Machine-learning estimates, not calculations

Q: What does ML-predicted HSE06 give for a defect pair of the O interstitial and As incorporated on the N sublattice (O_i–As_N) in gallium nitride?
A: The E_b (As_N^+1 + O_i^0 -> (As_N-O_i)^+1, energy cost of separating the pair) is 0.67 eV.

Q: What does ML-HSE06 give for a defect pair of Cl incorporated on the C sublattice and As incorporated on the C sublattice (Cl_C–As_C) in 4H-silicon carbide [P6_3mc]?
A: The E_b (As_C^+1 + Cl_C^+3 -> (As_C-Cl_C)^+4, energy cost of separating the pair) is -1.27 eV.

Task: estimate the ML-HSE06 result for a B-vacancy complex (V_C–B_C) in cubic diamond (carbon).
Answer: E_b (neutral defects, energy cost of separating the pair) 3.88 eV

Task: estimate the ML-predicted HSE06 result for Br on O's site next to F on O's site in α-Al2O3 [R-3c].
Answer: E_b (Br_O^-1 + F_O^+1 -> (Br_O-F_O)^0, energy cost of separating the pair) 1.49 eV

Task: estimate the surrogate HSE06 result for Al on Hf's site next to Br on O's site in monoclinic HfO2 [P21/c].
Answer: E_b (Al_Hf^-1 + Br_O^-1 -> (Al_Hf-Br_O)^-2, energy cost of separating the pair) 1.1 eV

Q: What does ML-predicted HSE06 give for F on O's site next to Ta on Ga's site in β-Ga2O3 [C2/m]?
A: The E_b (neutral defects, energy cost of separating the pair) is 0.01 eV.

Q: What does ML-predicted HSE06 give for a defect pair of Sn incorporated on the Al sublattice and Be incorporated on the Al sublattice (Sn_Al–Be_Al) in aluminum nitride?
A: The E_b (Fermi level at the valence band maximum, energy cost of separating the pair) is 0.14 eV.

Task: estimate the ML-predicted HSE06 result for Li on Zr's site next to Li on Zr's site in monoclinic ZrO2 [P21/c].
Answer: E_b (Li_Zr^-1 + Li_Zr^0 -> (Li_Zr-Li_Zr)^-1, energy cost of separating the pair) 1.32 eV

Q: What does surrogate HSE06 give for a defect pair of the H interstitial and the F interstitial (H_i–F_i) in gallium arsenide?
A: The E_b (F_i^-1 + H_i^+1 -> (F_i-H_i)^0, energy cost of separating the pair) is 0.95 eV.

Q: What does surrogate HSE06 give for a defect pair of the Li interstitial and C incorporated on the O sublattice (Li_i–C_O) in α-quartz silica [P3_221]?
A: The E_b (C_O^-2 + Li_i^+1 -> (C_O-Li_i)^-1, energy cost of separating the pair) is 3.11 eV.

Q: What does estimated HSE06 give for Se on O's site next to Se on O's site in HfZrO4 [Pc] (an ordered alloy)?
A: The E_b (neutral defects, energy cost of separating the pair) is 0.48 eV.

Task: estimate the surrogate HSE06 result for a defect pair of Nb incorporated on the B sublattice and Mg incorporated on the B sublattice (Nb_B–Mg_B) in boron nitride [F-43m].
Answer: E_b (Mg_B^-1 + Nb_B^+1 -> (Mg_B-Nb_B)^0, energy cost of separating the pair) 1.11 eV

Q: What does ML-HSE06 give for C on O's site next to S on O's site in wurtzite ZnO [P63mc]?
A: The E_b (neutral defects, energy cost of separating the pair) is 0.44 eV.

Q: What does ML-estimated HSE06 give for a defect pair of the Co interstitial and Sb incorporated on the In sublattice (Co_i–Sb_In) in bixbyite indium oxide [Ia-3]?
A: The E_b (Sb_In^+2 + Co_i^+1 -> (Sb_In-Co_i)^+3, energy cost of separating the pair) is -0.83 eV.

Task: estimate the estimated HSE06 result for a defect pair of Sn incorporated on the Al sublattice and Re incorporated on the Al sublattice (Sn_Al–Re_Al) in rhombohedral lanthanum aluminate [R-3c].
Answer: E_b (Fermi level in the middle of the gap, energy cost of separating the pair) -0.16 eV

Q: What does ML-predicted HSE06 give for a defect pair of Na incorporated on the Ge sublattice and F incorporated on the O sublattice (Na_Ge–F_O) in quartz-type germanium dioxide?
A: The E_b (Fermi level at the conduction band minimum, energy cost of separating the pair) is 1.27 eV.